Machine-learning estimates, not calculations

Q: What does estimated r2SCAN+rVV10 give for Pd2Ge(10-10) deposited on trigonal SiO2(10-11) (remark: this method failed a lab check: work of separation)?
A: The work of separation is 1.78 J/m².

Q: What does estimated r2SCAN+rVV10 give for Im-3m Nb(110) on R-3 CaPtF6(01-12) (remark: this method failed a lab check: work of separation)?
A: The work of separation is 4.73 J/m².

Q: What does estimated r2SCAN+rVV10 give for the Tl(0001)/OsB2(210) (ruthenium diboride structure) interface (remark: this method has passed no lab check, and failed one on pairs that react)?
A: The work of separation is 1.56 J/m².

Q: What does estimated r2SCAN+rVV10 give for Ta2AlC(0001) deposited on Ta2Si(101)?
A: The work of separation is 4.78 J/m².

Task: estimate the estimated r2SCAN+rVV10 result for PtGe2(110) deposited on ScGe(010).
Answer: work of separation 1.82 J/m²

Q: What does estimated r2SCAN+rVV10 give for I4/mmm In(001) on Fm-3m ThP(100)?
A: The work of separation is 1.11 J/m².

Q: What does estimated r2SCAN+rVV10 give for the Ce(111)/BiOCl(001) (matlockite structure) interface (remark: this method failed a lab check: a work of adhesion's change between two substrates)?
A: The work of separation is 1.02 J/m².

Task: estimate the estimated r2SCAN+rVV10 result for HfGe2(010) deposited on CaMoO4(101) (remark: this method failed a lab check: work of separation).
Answer: work of separation 0.94 J/m²

Q: What does estimated r2SCAN+rVV10 give for CoSn(0001) deposited on PrN(100) (remark: this method failed a lab check: work of separation)?
A: The work of separation is 1.96 J/m².

Task: estimate the estimated r2SCAN+rVV10 result for ZrW2(110) deposited on Pd3B(001).
Answer: work of separation 4.7 J/m²

Task: estimate the estimated r2SCAN+rVV10 result for F-43m InSb(110) on Pnma LaScO3(100).
Answer: work of separation 0.52 J/m²

Task: estimate the estimated r2SCAN+rVV10 result for LaRu2(110) deposited on SiC(110) [F-43m] (remark: this method failed a lab check: work of separation).
Answer: work of separation 3.63 J/m²